Estimates, from a fitted model

# ML-estimated Vickers hardness [GPa]; ML-estimated average atomic volume [Å³]
Ni4PrB8 is 21.3 9.26
Mg0.25Sn0.75 is 0.74 25.6
Pd2Ir4Zr2B is 9.2 14.57
AgCeEuS3 is 1.93 23.6
Hf0.94Zr0.06Si is 13.4 17.06
B4Ni2Mo is 14.6 8.43
NaSiBiS4 is 1.43 23.8
B2Ru2Ta is 15.3 11.14
K7LiW4O16 is 1.80 17.72
MnLaB4 is 19.8 10.98
YSn13 is 1.28 27.2
TaB12 [Fm-3m] is 27.6 7.54
VTiTaNbHfN5 is 17.4 10.44
CoBi2S4 is 1.49 22.8
VNbZr0.03Ta0.97TiLaC5 is 20.8 12.22
Co9Li2Y is 4.38 12.95
Sn4Cu4Zr3 is 4.38 18.30
C0.05In0.95N is 8.1 15.01
HfTaTiNbHC5 is 20.8 10.38
Si0.65Ti0.35 [Im-3m] is 9.5 14.11
Hf0.63Ta0.37C0.94 is 26.3 11.99
FeGaCO is 8.6 11.54
B4Ge3 is 15.6 12.17
MoErB4 is 23.0 10.45